Crystal  Space group  System  Method  Remark  Result
amorphous Al58B42 oxynitride with 31% N  -  -  ML-r²SCAN+rVV10  a learned potential made the glass  formation energy E_f -2.3 eV per atom
BaTi28Tc26Y4  P1  -  ML-DFT-r2SCAN  -  formation enthalpy -0.4 eV per atom
Ac5Cu15Pd4Pb6O35  Pmmm  -  ML-DFT-r2SCAN  -  formation enthalpy -1.4 eV per atom
SbGaS  R-3m  (01-18) surface  ML-r²SCAN+rVV10  -  E_surf 0.4 J/m²
Cr(PO4)(OH)  P-1  -  ML-DFT-HSE06  -  estimated band gap 1.8 eV
amorphous Hf59Ti41 oxynitride with 18% N  -  -  ML-r²SCAN+rVV10  a learned potential made the glass  formation energy E_f -3.2 eV per atom
C11H12Cl3NO3  P-1  -  ML-DFT-HSE06  -  estimated band gap 4.2 eV
Zr3Al4CoSb2Ru  P4/mmm  -  ML-DFT-r2SCAN  -  intrinsic resistivity at 300 K 34 uOhm cm
Cu3Zn3N  Fd-3m  -  ML-r²SCAN+rVV10  -  estimated band gap 0.0 eV
amorphous Si60P14Ca13La13 oxide  -  -  ML-r²SCAN+rVV10  a learned potential made the glass  density 3.0 g/cc
Cs3CuTe2  R-3c  -  ML-r²SCAN+rVV10  -  effective mass of holes 5 mₑ
Ta4Nb4W  I4/mmm  -  ML-DFT-r2SCAN  -  estimated band gap 0.0 eV
amorphous Si0.57Al0.36Ti0.07O1.82  -  -  ML-DFT-HSE06  a learned potential made the glass  estimated electronic band gap taking tail states into account 4.6 eV
amorphous As35Ta65  -  -  ML-r²SCAN+rVV10  a learned potential made the glass  formation energy E_f -0.3 eV per atom
In0.6875Ga0.3125As0.6875P0.3125/GaAs0.125Sb0.875 on GaAs(001)  -  -  ML-HSE06 with spin–orbit coupling  this method failed a lab check  CBO (GaAs0.125Sb0.875 − In0.6875Ga0.3125As0.6875P0.3125) 0.5 eV
cubic GaAs(110) on hexagonal CaIn2P2(10-12)  -  -  ML-r²SCAN+rVV10 with HSE06 band edges  -  VBO (GaAs − CaIn2P2) -0.6 eV